Ag2SnGeTe4 [Fmm2], at 300 K
functional: ML-r²SCAN+rVV10
percent of heat-carrying phonon scattering due to four-phonon processes: 26

F10Ni3Ra2 [C2/m, #12], T/K = 300
functional: ML-r²SCAN+U
percent of heat-carrying phonon scattering due to four-phonon processes: 13

Cl5Li2Pr [Pnma, #62], T/K = 300
functional: ML-r²SCAN+rVV10
percent of heat-carrying phonon scattering due to four-phonon processes: 10

Co3F22Fr2Sb4Tl [P-1, #2], T/K = 300
functional: ML-r²SCAN+U
percent of heat-carrying phonon scattering due to four-phonon processes: 21

B2CuO7Y2 [P-421m, #113], T/K = 300
functional: ML-r²SCAN
percent of heat-carrying phonon scattering due to four-phonon processes: 9

K2O3SW [P422, #89], T/K = 300
functional: ML-r²SCAN
percent of heat-carrying phonon scattering due to four-phonon processes: 24

Ba14O24Ru3Si2 [P2/c, #13], T/K = 300
functional: ML-r²SCAN
percent of heat-carrying phonon scattering due to four-phonon processes: 12

MnLaNbO6 [P-31c], at 300 K
functional: ML-r²SCAN+U
percent of heat-carrying phonon scattering due to four-phonon processes: 8